# Estimates from a network trained on simulations for possibly hypothetical materials

| crystal | symmetry | case | theory | remark | result |
|---|---|---|---|---|---|
| tetragonal Al2HgSiAs4 | I-4, #82 | - | ML-r2SCAN+rVV10 | - | mean electron effective mass 0.18 electron masses |
| tetragonal tin zirconium selenide SnZrSe4 | I4_1md, #109 | - | ML-r2SCAN | - | bulk modulus 46 GPa |
| diamond(100) covered by RhSn | - | - | ML-r2SCAN with HSE06 band edges | this method failed a lab check | electron barrier 4.6 eV |
| tetragonal AlCaSrBrO3 | P4/nmm, #129 | - | ML-HSE06 | - | electronic permittivity 3.3 |
| a-In2O3-SiO2-La2O3 (29.1 mol% SiO2 and 11.1 mol% La2O3, balance In2O3) | - | - | ML-r2SCAN+rVV10 | a learned potential made the glass | formation energy -2.3 eV/atom |
| KLiScBr5 | C2/c | - | ML-r2SCAN+rVV10 | - | formation energy -1.9 eV per atom |
| monolayer ZrS2 on Mo(111) | - | - | ML-r2SCAN+rVV10 | - | unrelaxed work of separation 2.6 J/m² |
| cubic ZnSe(110) with an orthorhombic Ag2BaSnS4(001) overlayer | - | - | ML-r2SCAN+rVV10 with HSE06 band edges | - | valence offset (film less substrate) 0.7 eV |
| trigonal Cu2InAl3TiO9 | P-3m1, #164 | Al_In + In_Al antisite pair, charge: 0 | ML-r2SCAN | - | energy to exchange two nearby atoms -0.2 eV |
| β-Ga2O3/β-AlIn0.25Ga0.75O3 on β-Al0.25Ga1.75O3(010) | - | - | an ML model of a dielectric-dependent hybrid + SOC | this method failed a lab check | electron barrier from the first layer into the second 0.6 eV |
| rhombohedral sodium lanthanum selenide NaLaSe2 | R-3m, #166 | N_Se defect | an ML model of the study of a defect (r2SCAN+rVV10, against HSE06's band edges) | further charges may be stable | defect's formation energy in mid-gap, under the growth that favours it 1.5 eV |
| Mo(110)/Sc-terminated aluminium diboride-type ScB2(11−21) | - | - | ML-r2SCAN+rVV10 | this method failed a lab check | work of separation 3.1 J/m² |
| triclinic Al2ZnSeS3 | P1, #1 | - | ML-r2SCAN | - | static dielectric constant 8 |
| SiO2(100) (I-42d) with a PbFCl-type NdSF(001) overlayer, coincidence cell 3 | - | - | ML-r2SCAN+rVV10 with HSE06 band edges | 4f levels left out | valence offset (film less substrate) 2.4 eV |
| La dissolved in Mo at 800 K | - | - | ML-r2SCAN | - | free energy of segregation to grain boundaries -2.1 eV |
| trigonal ZrTe2(0001) grown on cubic V3Ge(110) | - | - | ML-r2SCAN+rVV10 | this method failed a lab check | work of separation 2.1 J/m² |
| MgCu4O5 | P-6 | - | ML-r2SCAN+U | - | predicted band gap 1.1 eV |
| cubic YB12(110)/trigonal SrMg2Sb2(0001) interface | - | - | ML-r2SCAN+rVV10 with HSE06 band edges | this method failed a lab check | electron barrier 0.7 eV |
| orthorhombic nickel tin oxide Ni2SnO4 | Cmmm, #65 | - | ML-r2SCAN+U and HSE06 | - | electronic permittivity 4.1 |
| Os2ZnAl3 | C2 | - | ML-r2SCAN | - | formation energy -0.4 eV per atom |
| triclinic yttrium zirconium niobium nitride Y7Zr8NbN16 | P-1, #2 | - | ML-PBEsol | - | resistivity at 300 K 24 μΩ cm |
| rhombohedral Pb2BF7 | R-3m, #166 | - | ML-r2SCAN+rVV10 | - | hole mass 2.9 m_e |
| rhombohedral strontium titanium oxide | R3m, #160 | migration of the O vacancy, ion charge: -2, path: the easiest | ML-HSE06 on a learned potential's paths | - | migration barrier 0.4 eV |
| ZnO(0001) covered by BeAu | - | - | ML-r2SCAN with HSE06 band edges | this method failed a lab check | electron barrier -0.7 eV |
| β-(AlxGa1−x)2O3 (x = 0.75)/β-(InxGa1−x)2O3 (x = 0.125), pseudomorphic on β-Ga2O3(001) | - | - | an ML model of a dielectric-dependent hybrid + SOC | this method failed a lab check | hole barrier from the first layer into the second -0.3 eV |
| orthorhombic intermetallic Sc2ZnSn3 | Fmmm, #69 | - | ML-r2SCAN | - | bulk modulus 70 GPa |
| trigonal ordered Rb1.5K1.5P | P3m1, #156 | - | ML-r2SCAN | - | mean electron effective mass 0.21 electron masses |
| orthorhombic dysprosium hafnium oxide Dy2HfO5 | Cmcm, #63 | (130) face, from the bulk band edges | ML-HSE06 | 4f levels left out | ionization potential 6.5 eV |
| interface between a-Ta0.9Hf0.1O2.45 and Si | - | - | ML-r2SCAN with hybrid band edges | a learned potential made the glass; this method failed a lab check | electron barrier 0.7 eV |
| Al0.125Ga0.875As0.9375P0.0625/Si0.40625Ge0.59375 on Si0.5Ge0.5(001) | - | - | ML-HSE06 + SOC | this method failed a lab check | electron barrier from the first layer into the second -0.2 eV |
| Y4InGa12 | Im-3m | - | ML-r2SCAN | - | plasma frequency 4.4 eV |
| rhombohedral NaYS2(10-14) grown on α-CdP2(110), coincidence cell 3 | - | - | ML-r2SCAN+rVV10 | this method failed a lab check | work of separation 0.5 J/m² |